| Crystal | Method | Remark | Result |
|---|---|---|---|
| film of hexagonal NbAu2(11-20) on trigonal Ta2C(01-11) | ML-r2SCAN+rVV10 | this method failed a lab check | work of separation 3.95 J/m² |
| V(110) on top of CaSnO3(001) | ML-r2SCAN+rVV10 with HSE06 band edges | - | electron barrier 0.08 eV |